Machine-learned estimates follow: all values approximate what the named method would give, and none is a calculation or measurement. Some random noise has been added.

For the nearest-neighbour pair of the Se-on-N substitution and Br substituting for N in β-Si3N4, the estimated HSE06 binding energy (energy released when two neutral defects form a neutral pair) is 0.3 eV.
Result for X1 oxyorthosilicate-type La2SiO5(100) coated with Co(0001), with O at 1/2 monolayer coverage at the boundary (remark: this method failed a lab check: a work of adhesion's change between two substrates), estimated r2SCAN+rVV10 level, relaxed separation work: 0.6 J/m2.
The predicted defect-defect binding energy for the first-neighbour pair formed by a single Sc interstitial and the B interstitial in Si (remark: all defects neutral), using estimated HSE06, is 2.3 eV.
In estimated r2SCAN+rVV10, the relaxed adhesion energy (work per area to split the interface, minimized over which surface keeps the impurity) associated with the TiN(001)/ZnTiO3(10-14) (ilmenite structure) interface with F at a coverage of 0.21 ML (remark: this method failed a lab check: a work of adhesion's change between two substrates) is 1.2 J/m2.
